Compound; Space group; Functional; Result
Y8C5 (yttrium carbide); P6_3mc; ML-r2SCAN, from the Fermi surface; average plasma frequency 0.91 eV
Zr5C4 (zirconium carbide); I4/m; ML-r²SCAN; ħω_p 3.35 eV
La3Mg2As4 (lanthanum magnesium arsenide); C2/m; ML-r2SCAN+rVV10; ħω_p 2.19 eV
intermetallic CaMgCu; Cmcm; ML-r²SCAN; ħω_p 5.23 eV
AlTe4Pd16Rh; Pmma; ML-r²SCAN; ħω_p 2.58 eV
intermetallic La3Pt4Al2; C2/m; ML-r²SCAN; ħω_p 3.40 eV
intermetallic HfPd2; P-3m1; ML-r²SCAN; ħω_p (r²SCAN) 4.76 eV
Sc2Pd6B (scandium palladium boride); R-3m; ML-r²SCAN; ħω_p 3.35 eV
Sc2Zn3Al3; Pmmm; ML-r²SCAN; ħω_p 5.32 eV
Zr2Ir3Ge (zirconium iridium germanide); R-3m; ML-r²SCAN; ħω_p 4.45 eV
Y3In24Ge2Mo9; P4/mmm; ML-r²SCAN; ħω_p 2.34 eV
Al2Ru5Si3 (aluminum ruthenium silicide); Cmc2_1; ML-r²SCAN; ħω_p 2.72 eV
Sr2AuGa3Al4; P-4m2; ML-r²SCAN; ħω_p 4.21 eV
Ta5Nb5SnPC8; Pm; ML-r²SCAN; ħω_p 3.73 eV
intermetallic Ti8PdAg3; P4/mmm; ML-r²SCAN; ħω_p 3.32 eV
Y2Ir4VGe3 (yttrium iridium vanadium germanide); P-4m2; ML-r²SCAN; ħω_p 2.30 eV